In what follows, the ML-estimated bulk modulus of MoS4Sn is taken as 43.6 GPa.